Ca3Al2P4 (space group C2/c), point defect V_{Al}, optimal growth conditions for forming the defect / ML-r2SCAN with HSE06 band edges (remark: further charges may be stable) / formation energy with Fermi level at valence band top (charge +2): 1.50 eV
SnGeS4 (space group P21/c), S vacancy, in the growth that favours it most / ML-r2SCAN with HSE06 band edges (remark: further charges may be stable) / formation energy with Fermi level at valence band top (charge +2): -0.76 eV
Y3TaO7 (space group C2221), N on O's site, in the growth that favours it most / ML-r2SCAN with HSE06 band edges (remark: further charges may be stable) / formation energy with Fermi level at valence band top (charge +2): -0.21 eV
MgCdSe2 (space group I-42d), point defect V_{Se}, optimal growth conditions for forming the defect / ML-r2SCAN+rVV10 with HSE06 band edges (remark: further charges may be stable) / formation energy with Fermi level at valence band top (charge +2): -0.62 eV
Sr3WN4 (space group Pmn2_1), point defect Nb_{W}, optimal growth conditions for forming the defect / ML-r2SCAN with HSE06 band edges (remark: further charges may be stable) / formation energy with Fermi level at valence band top (charge +2): 1.29 eV
InGeTe (space group R-3m), point defect V_{In}, optimal growth conditions for forming the defect / ML-r2SCAN+rVV10 with HSE06 band edges (remark: further charges may be stable) / formation energy with Fermi level at valence band top (charge +2): 2.53 eV
zircon-type HfSiO4, point defect Hf_{i}, optimal growth conditions for forming the defect / ML-r2SCAN with HSE06 band edges (remark: further charges may be stable) / formation energy with Fermi level at valence band top (charge +2): -0.69 eV
LaBi3Te6 (space group C2/m), point defect Bi_{La}, optimal growth conditions for forming the defect / ML-r2SCAN+rVV10 with HSE06 band edges (remark: further charges may be stable) / formation energy with Fermi level at valence band top (charge +2): 0.36 eV
CdS (space group Fm-3m), vanadium dopant on a Cd site, optimal growth conditions for forming the defect / ML-r2SCAN with HSE06 band edges (remark: further charges may be stable) / formation energy with Fermi level at valence band top (charge +2): -1.02 eV
columbite MgNb2O6, point defect Fe_{Nb}, optimal growth conditions for forming the defect / ML-r2SCAN with HSE06 band edges (remark: further charges may be stable) / formation energy with Fermi level at valence band top (charge +2): -0.24 eV
Na2GaFeSe2S2 (space group Pna2_1), point defect Se_{i}, optimal growth conditions for forming the defect / ML-r2SCAN+rVV10 with HSE06 band edges (remark: further charges may be stable) / formation energy with Fermi level at valence band top (charge +2): 0.34 eV
CdSiN2 (space group Pna2_1), point defect N_{i}, optimal growth conditions for forming the defect / ML-r2SCAN with HSE06 band edges (remark: further charges may be stable) / formation energy with Fermi level at valence band top (charge +2): 3.03 eV
CaS (space group Fm-3m), point defect Mn_{Ca}, optimal growth conditions for forming the defect / ML-r2SCAN with HSE06 band edges (remark: further charges may be stable) / formation energy with Fermi level at valence band top (charge +2): -0.42 eV
BaIn2Te4 (space group P4/nbm), point defect V_{In}, optimal growth conditions for forming the defect / ML-r2SCAN+rVV10 with HSE06 band edges (remark: further charges may be stable) / formation energy with Fermi level at valence band top (charge +2): 1.16 eV
HgCdSe2 (space group P-4m2), Cd vacancy, in the growth that favours it most / ML-r2SCAN+rVV10 with HSE06 band edges (remark: further charges may be stable) / formation energy with Fermi level at valence band top (charge +2): 1.32 eV
HNO3 (space group P2_1/c), point defect O_{i}, optimal growth conditions for forming the defect / ML-r2SCAN with HSE06 band edges (remark: further charges may be stable) / formation energy with Fermi level at valence band top (charge +2): 0.55 eV
Tl3AlP4 (space group P-43m), point defect P_{Tl}, optimal growth conditions for forming the defect / ML-r2SCAN with HSE06 band edges (remark: further charges may be stable) / formation energy with Fermi level at valence band top (charge +2): 0.15 eV
Mg2SiO4 (space group Pnma), point defect O_{i}, optimal growth conditions for forming the defect / ML-r2SCAN with HSE06 band edges (remark: further charges may be stable) / formation energy with Fermi level at valence band top (charge +2): 2.22 eV
LaOSe (space group Cmce), O vacancy, in the growth that favours it most / ML-r2SCAN with HSE06 band edges (remark: further charges may be stable) / formation energy with Fermi level at valence band top (charge +2): 2.19 eV
Ba3CaGeN4 (space group P-1), interstitial Ba, in the growth that favours it most / ML-r2SCAN+rVV10 with HSE06 band edges (remark: further charges may be stable) / formation energy with Fermi level at valence band top (charge +2): 0.81 eV
HfS3 (space group P2_1/m), point defect P_{S}, optimal growth conditions for forming the defect / ML-r2SCAN+rVV10 with HSE06 band edges (remark: further charges may be stable) / formation energy with Fermi level at valence band top (charge +2): 0.76 eV
MnSi6C5N2 (space group Pnnm), point defect V_{N}, optimal growth conditions for forming the defect / ML-r2SCAN with HSE06 band edges (remark: further charges may be stable) / formation energy with Fermi level at valence band top (charge +2): 0.81 eV
AlGa2Te3 (space group C2/m), point defect V_{Te}, optimal growth conditions for forming the defect / ML-r2SCAN+rVV10 with HSE06 band edges (remark: further charges may be stable) / formation energy with Fermi level at valence band top (charge +2): 1.66 eV
Ti3Sn7O20 (space group Cmmm), vanadium dopant on a Sn site, optimal growth conditions for forming the defect / ML-r2SCAN with HSE06 band edges (remark: further charges may be stable) / formation energy with Fermi level at valence band top (charge +2): -1.93 eV
Bi8ZrAs7S24 (space group P1), Zr vacancy, in the growth that favours it most / ML-r2SCAN+rVV10 with HSE06 band edges (remark: further charges may be stable) / formation energy with Fermi level at valence band top (charge +2): 0.75 eV
InAlSb2 (space group I-42d), point defect Sb_{Al}, optimal growth conditions for forming the defect / ML-r2SCAN+rVV10 with HSE06 band edges (remark: further charges may be stable) / formation energy with Fermi level at valence band top (charge +2): 0.35 eV
Al2GeO5 (space group Cmcm), point defect V_{Al}, optimal growth conditions for forming the defect / ML-r2SCAN with HSE06 band edges (remark: further charges may be stable) / formation energy with Fermi level at valence band top (charge +2): 3.22 eV
InGaAlSb3 (space group Imm2), point defect Tm_{In}, optimal growth conditions for forming the defect / ML-r2SCAN+rVV10 with HSE06 band edges (remark: further charges may be stable) / formation energy with Fermi level at valence band top (charge +2): 2.80 eV
BAlN2 (space group Pmc2_1), point defect N_{Al}, optimal growth conditions for forming the defect / ML-r2SCAN with HSE06 band edges (remark: further charges may be stable) / formation energy with Fermi level at valence band top (charge +2): 5.58 eV
GeSi4Se6 (space group F-43m), Se on Ge's site, in the growth that favours it most / ML-r2SCAN with HSE06 band edges (remark: further charges may be stable) / formation energy with Fermi level at valence band top (charge +2): 1.07 eV
W2SnSe6 (space group P-6m2), point defect W_{i}, optimal growth conditions for forming the defect / ML-r2SCAN+rVV10 with HSE06 band edges (remark: further charges may be stable) / formation energy with Fermi level at valence band top (charge +2): 3.60 eV